These notes report only estimates from a machine-learned model of what the named methods would give, not calculations or measurements. Some random noise has been added.

Density functional theory with estimated r2SCAN puts the segregation energy (minimum dopant energy over interface sites minus its energy within the semiconductor) for an interface between ZrSi2 and SiGe(110) containing a substitutional Sb atom (remark: an idealized interface) at -1.39 eV.
For the Fe interstitial with Mn at an interstitial site as its nearest neighbour in AlN (P63mc), the estimated HSE06 pair stabilization energy (energy saved by combining two neutral defects into a neutral complex) is 0.93 eV.
Turning to the Cd(0001)/Al-ended aluminium diboride-type AlB2(0001) junction incorporating a sheet density of 1.1e15 Cr atoms per cm² (remark: not checked against measurements), the estimated r2SCAN relaxed adhesion energy (work per area to split the interface, minimized over which surface keeps the impurity) amounts to 2.3 J/m².
Estimated HSE06 | Fe on the Si sublattice in the first coordination shell of Ga on the Si sublattice in SiGe, ordered as zinc blende (the real alloy is random) (remark: all defects neutral) | defect-pair binding energy | 0.62 eV
For a cluster of one In and three Mg substituted next to a vacancy in germanium (remark: all defects neutral), the estimated HSE06 total vacancy-dopant binding energy is about 4.18 eV.
What does estimated r2SCAN+rVV10 give for the relaxed work of separation (impurity left on the energetically preferred surface) of the interface between Au(001) and Fe2P-type Pd2Si(0001) containing F impurities at 2.8e14 cm⁻² (remark: this method has passed no lab check, and failed one on pairs that react)? 1.6 J/m².
The predicted pairwise binding energy for a pair of adjacent defects in SiGe, ordered as zinc blende (the real alloy is random) comprising W substituting for Ge and a vacancy on the Si sublattice (remark: all defects neutral), using estimated HSE06, is 2.10 eV.
For reference, the estimated HSE06 binding energy for the W_i defect as a nearest neighbour of a single Li atom replacing Ge in germanium (remark: all defects neutral) is about 2.27 eV.
Using estimated r2SCAN, we find that the dopant segregation energy (best interface site relative to the semiconductor interior, negative if the interface is preferred) for the Pd interstitial at the junction of Nb and Si(110) (remark: an idealized interface) is -1.94 eV.
With exchange and correlation described by estimated r2SCAN, the interfacial segregation energy for the Nb/Si(110) heterointerface hosting interstitial Sc (remark: an idealized interface) is -2.6 eV.
Turning to Ti occupying one Be site paired with one N atom in an interstitial position at nearest-neighbour distance in wurtzite BeO (remark: all defects neutral), the estimated HSE06 binding energy amounts to 5.5 eV.
The value we adopt for the estimated HSE06 neutral-pair binding energy (positive when the pair is more stable than its separate neutral parts) of P occupying one N site directly beside the Hf_Ga substitutional defect in GaN is 0.1 eV.
Our estimated r2SCAN estimate of the interface segregation energy (referenced to the dopant inside the semiconductor, negative if the best interface site attracts it) for one Li atom in an interstitial position at the junction of Y and Si(110) (remark: an idealized interface) is -1.6 eV.
Within estimated r2SCAN+rVV10, the relaxed film-substrate work of separation for an interface holding O impurities at 5.3e14 cm⁻² between Tl(0001) and polar orthorhombic hafnia-type HfO2(210) (remark: this method failed a lab check: a work of adhesion's change between two substrates) comes to about 1.5 J/m2.
The pair binding strength (energy by which the neutral pair lies below its separate neutral constituents) obtained with estimated HSE06 for a pair of adjacent defects in zinc-blende ZnS comprising a single Cl atom replacing S and one Cl atom in place of a host S atom is about 0.30 eV.
